Calculated results with some random noise added

Task: estimate the approximate HSE06 result for a scandium atom occupying a gallium site paired with a gallium vacancy in wurtzite GaN (P63mc) (remark: Sc_Ga–v_Ga can rearrange into a lower defect).
Answer: binding energy with the Fermi level at the conduction band's bottom 0.3 eV

Q: What does approximate HSE06 give for carbon on the silicon site paired with chlorine at a carbon site in 4H-SiC (P63mc) (remark: C_Si–Cl_C(-1) can rearrange into a lower defect; C_Si–Cl_C can rearrange into a lower defect)?
A: The transition level for 0/-1 relative to the VBM is 2.94 eV.

Task: estimate the approximate HSE06 result for the C_i-C_i complex in silicon.
Answer: transition level above valence band (0/-1) 1.15 eV

Task: estimate the approximate HSE06 result for a complex of an interstitial H atom and one N atom in place of a host O atom at nearest-neighbour separation in polar orthorhombic HfO2.
Answer: binding energy (positive if they attract) (N_O(-1) + H_i(+1) → N_O–H_i(0)) 0.66 eV

Q: What does approximate HSE06 give for Sr on La's site next to a vacancy of Al in rhombohedral LaAlO3?
A: The binding energy (positive if they attract) (Sr_La(-1) + v_Al(-3) → Sr_La–v_Al(-4)) is -0.39 eV.

Q: What does approximate r2SCAN give for S(i) with charge 0 in zinc-blende GaAs?
A: The activation energy for migration (in all three dimensions) is 1.21 eV.

Task: estimate the approximate HSE06 result for the Ca_Ga-Ti_Ga complex in β-Ga2O3.
Answer: +1/0 charge-state transition energy above the VBM 0.32 eV

Task: estimate the approximate HSE06 result for C on N's site next to Mg on Al's site in wurtzite AlN.
Answer: -1/-2 thermodynamic level below the CBM 2.32 eV